Surrogate-model predictions

compound & theory & remark & separation work [J m-2] \\
\hline
C2/m Ni3Sn4(001) on Pm-3m BaSnO3(110) & estimated r2SCAN+rVV10 & this method failed a lab check: work of separation & 1.25 \\
cubic HfIr3 (110)/trigonal Er2O2Se (01-11) interface & estimated r2SCAN+rVV10 & this method failed a lab check: work of separation & 1.92 \\
Fd-3m LaRu2(111) on Cmcm BaPd(010) & estimated r2SCAN+rVV10 & - & 1.49 \\
P-31m Ta2N(0001) on Fm-3m Rb2O(111) & estimated r2SCAN+rVV10 & this method failed a lab check: work of separation & 0.48 \\
Pm-3m LaSn3(111) on Cmcm TiSi2(010) & estimated r2SCAN+rVV10 & - & 2.15 \\
tetragonal Zr3Te (101)/hexagonal Hf (10-11) interface & estimated r2SCAN+rVV10 & - & 2.93 \\
tetragonal NbAs (001)/orthorhombic Mg2SiO4 (100) interface & estimated r2SCAN+rVV10 & this method failed a lab check: work of separation & 1.37 \\
tetragonal CuInSe2 (110)/orthorhombic Sr3GeO (100) interface & estimated r2SCAN+rVV10 & - & 1.27 \\
Pm-3m ThTe(111) on P63/m Nb3S4(10-10) & estimated r2SCAN+rVV10 & - & 2.15 \\
hexagonal WC (10-10)/cubic TiRe (100) interface & estimated r2SCAN+rVV10 & - & 5.88 \\
orthorhombic Ag3Sn (021)/orthorhombic PtSi (100) interface & estimated r2SCAN+rVV10 & - & 1.94 \\
tetragonal Nb3Si (100)/orthorhombic Ba2ZnSb2 (010) interface & estimated r2SCAN+rVV10 & this method failed a lab check: work of separation & 1.47 \\